# Properties predicted by machine learning (not simulated directly)

ML-DFT-r2SCAN run on tetragonal Al4Hg3Ge (#123), (111)-oriented surface finished: work function Φ = 4.20 eV
ML-r2SCAN+rVV10 run on orthorhombic Ti13Fe3 (#38) finished: ΔE_f = 0.00 eV per atom
ML-DFT-r2SCAN run on melt-quenched amorphous Al-doped Ta2O5 (8 cation % Al) (remark: a learned potential made the glass) finished: static dielectric constant = 17.4
ML-DFT-r2SCAN run on monoclinic RaGa4O7 (#15) finished: isotopically pure average lattice thermal conductivity at 300 K (r2SCAN, BTE) = 4.2 W/(m·K)
ML-DFT-r2SCAN run on cubic Zr2TcAu (#225) finished: predicted energy band gap = 0.00 eV
ML-DFT-r2SCAN run on orthorhombic MgAl2GeN4 (#31), neutral V_N center, under nitrogen-rich conditions finished: formation energy = 4.81 eV
ML-r2SCAN with HSE06 band edges run on Y5Sn3 on Si(001), with segregated Ag (remark: this method failed a lab check) finished: φ_Bn = 0.16 eV
ML-r2SCAN+rVV10 run on amorphous Al42Sr38B20 oxynitride with 10% N (remark: a learned potential made the glass) finished: energy of formation ΔE_f = -2.94 eV per atom
ML-r2SCAN+U run on cubic Sr4Al3Cr6In2O20 (#227), temp. 300 K finished: isotopically pure lattice thermal conductivity = 5.3 W/(m·K)
ML-DFT-r2SCAN run on rhombohedral Cu3Be8Al (#160) finished: ħω_p = 4.91 eV
an ML model of a dielectric-dependent hybrid+SOC run on AgSbO3/BiAlO3 heterostructure, (001) orientation, at the in-plane lattice constant of SrTiO3 (remark: this method failed a lab check) finished: valence band offset E_v(AgSbO3) − E_v(BiAlO3) = 0.08 eV
ML-r2SCAN+rVV10 with HSE06 band edges run on tetragonal CuGaSe2(110) with a cubic BaS(100) overlayer finished: valence band offset E_v(BaS) − E_v(CuGaSe2) = -1.08 eV